Machine-learning estimates, not calculations

| compound | method | remark | W_sep [J m⁻²] |
|---|---|---|---|
| HfSi(001)/Bi(0001) junction | surrogate r2SCAN+rVV10 | - | 1 |
| Fd-3m NdPt2(111) on P-6m2 WC(10-10) | surrogate r2SCAN+rVV10 | - | 3.7 |
| Dy(0001)/Hf2N2S(0001) junction | surrogate r2SCAN+rVV10 | this method failed a lab check: work of separation | 3.1 |
| MnGa(001)/Zn2SnO4(001) [spinel (100)] junction | surrogate r2SCAN+rVV10 | this method failed a lab check: work of separation | 2.3 |
| Fd-3m LuRh2(100) on P6/mmm HfB2(0001) | surrogate r2SCAN+rVV10 | - | 5 |
| Pm-3m RuAl(100) on Fm-3m BaF2(111) | surrogate r2SCAN+rVV10 | this method failed a lab check: work of separation | 0.8 |
| ThP(100)/Zr5Te4(110) junction | surrogate r2SCAN+rVV10 | - | 1.1 |
| HoRh(111)/LaOCl(001) junction | surrogate r2SCAN+rVV10 | this method failed a lab check: work of separation | 0.8 |
| Pnma Sr3GeO(010) on P4/nmm Ba2OTe(001) | surrogate r2SCAN+rVV10 | - | 0.7 |
| Pna21 MgSiN2(010) on P42/mnm Bi2MgO6(101) | surrogate r2SCAN+rVV10 | - | 3.3 |
| FePd(001)/NbIr3(100) junction | surrogate r2SCAN+rVV10 | - | 6.5 |
| bcc W(110)/Ge(110) junction | surrogate r2SCAN+rVV10 | this method failed a lab check: work of separation | 3.5 |